Throughout this document, values are a machine-learned model's estimates of what the named functional would produce, not calculations or measurements. Some random noise has been added.

Question: For V(110) deposited over S at 0.88 monolayer coverage on rhombohedral oxyfluoride-type YOF(0001) (remark: this method failed a lab check: a work of adhesion's change between two substrates), what is the work of separation (relaxed separated slabs minus the joined interface, per unit area, with the impurity on its preferred side) in ML-r2SCAN+rVV10? Answer: about 0.30 J/m².
If you need the interface segregation energy (lowest-energy interface site minus semiconductor bulk site) for Pt3Pb on Si(001) with the C_i defect at the interface (remark: an idealized interface), ML-r2SCAN gives about -1.7 eV.
This section concerns one Fe atom in an interstitial position at the TiB2 (AlB2 type)/Si(111) interface (remark: an idealized interface), whose best-site segregation energy in ML-r2SCAN is -2.6 eV.
Property: minimum segregation energy (interface minus semiconductor interior, at the most favourable site); system: the ZrPt3/Ge(110) heterointerface hosting an interstitial Pd atom (remark: an idealized interface); ML-r2SCAN value: about -1.8 eV.
The ML-r2SCAN result for the segregation energy of a single Mo interstitial at the boundary between Ge(001) and a film of ZrSi2 (remark: an idealized interface) is -3.0 eV.
If you need the relaxed work of separation (impurity left on the energetically preferred surface) for the Cr(110)/ZrO2(111) (baddeleyite structure) stack with 3/4 ML of B between the layers (remark: this method failed a lab check: a work of adhesion's change between two substrates), ML-r2SCAN+rVV10 gives 1.35 J/m2.
Our ML-HSE06 estimate of the binding energy (drop in energy from two distant neutral defects to one neutral pair) for the Mn_i defect next to the Zr_i defect in silicon is 1.17 eV.
